Estimates for ideal, clean interfaces

With ML-predicted r²SCAN+rVV10, we obtain for the hexagonal BN(0001)/orthorhombic Ca2SiO4(110) interface a work of separation of 0.28 J/m².

With ML-predicted r²SCAN+rVV10, we obtain for the cubic PtSn2(110)/tetragonal Sr3Ti2O7(001) interface (remark: this method failed a lab check: work of separation) a work of separation of 0.67 J/m².

Calculations on the C49 ZrSi2(010)/cubic C(111) interface with ML-predicted r²SCAN+rVV10 (remark: this method failed a lab check: work of separation) yield a work of separation of 5.26 J/m².

Calculations on the hexagonal Mn5Ge3(10-10)/tetragonal BaZrN2(001) interface with ML-predicted r²SCAN+rVV10 (remark: this method failed a lab check: work of separation) yield a work of separation of 0.87 J/m².

With ML-predicted r²SCAN+rVV10, we obtain for the K2NiF4-type Ba2ZrS4(001)/tetragonal AuI(001) interface a work of separation of 0.28 J/m².

Calculations on the orthorhombic Pd3S(111)/orthorhombic GeSe(100) interface with ML-predicted r²SCAN+rVV10 (remark: this method failed a lab check: work of separation) yield a work of separation of 1.63 J/m².

With ML-predicted r²SCAN+rVV10, we obtain for the cubic Pd13Te3(100)/β-Co(111) interface a work of separation of 3.06 J/m².

Calculations on the tetragonal Sr4As2O(101)/trigonal CaCd2Sb2(10-11) interface with ML-predicted r²SCAN+rVV10 yield a work of separation of 1.21 J/m².

With ML-predicted r²SCAN+rVV10, we obtain for F-43m TiNiSn(100) on Fd-3m ZnGa2O4(100) a work of separation of 2.83 J/m².

With ML-predicted r²SCAN+rVV10, we obtain for the face-centered cubic Pd(110)/rhombohedral KHoS2(10-14) interface (remark: this method failed a lab check: work of separation) a work of separation of 1.89 J/m².

With ML-predicted r²SCAN+rVV10, we obtain for the tetragonal Ni3P(100)/rhombohedral B6P(10-11) interface (remark: this method failed a lab check: work of separation) a work of separation of 3.5 J/m².

Calculations on C2/m Ni3Sn4(001) on P-3m1 PtSe2(0001) with ML-predicted r²SCAN+rVV10 yield a work of separation of 0.85 J/m².

Calculations on Pm-3m TbHg(110) on Pnma MoO3(100) with ML-predicted r²SCAN+rVV10 (remark: this method failed a lab check: work of separation) yield a work of separation of 3.2 J/m².

With ML-predicted r²SCAN+rVV10, we obtain for the cubic BaZrO3(110)/orthorhombic SrN6(011) interface a work of separation of 1.38 J/m².

With ML-predicted r²SCAN+rVV10, we obtain for the tetragonal Cu2ZnGeS4(110)/cubic CdS(110) interface a work of separation of 0.7 J/m².

Calculations on Pm-3m PrMg(110) on Fm-3m PbS(100) with ML-predicted r²SCAN+rVV10 (remark: this method failed a lab check: work of separation) yield a work of separation of 1.54 J/m².

Calculations on the cubic Na2Se(110)/cubic InP(110) interface with ML-predicted r²SCAN+rVV10 yield a work of separation of 0.52 J/m².

With ML-predicted r²SCAN+rVV10, we obtain for P-6m2 NbN(10-12) on I4/mmm WSi2(001) a work of separation of 4.05 J/m².

With ML-predicted r²SCAN+rVV10, we obtain for the B1 MgO(100)/loellingite FeAs2(010) interface a work of separation of 0.46 J/m².

With ML-predicted r²SCAN+rVV10, we obtain for P-6m2 MoP(10-11) on I4/m Ga2Te5(121) (remark: this method failed a lab check: work of separation) a work of separation of 1.72 J/m².

With ML-predicted r²SCAN+rVV10, we obtain for P42/mnm IrO2(100) on P2/c MgWO4(010) (remark: this method failed a lab check: work of separation) a work of separation of 1.03 J/m².

With ML-predicted r²SCAN+rVV10, we obtain for R-3m Bi2Te2Se(0001) on Fd-3m C(111) a work of separation of 1 J/m².

With ML-predicted r²SCAN+rVV10, we obtain for the orthorhombic Pd3Te2(010)/fcc Cu(111) interface a work of separation of 2.18 J/m².

Calculations on P63/mcm Zr5Ge3(0001) on F-43m GaAs(111)B with ML-predicted r²SCAN+rVV10 (remark: this method failed a lab check: work of separation) yield a work of separation of 2.59 J/m².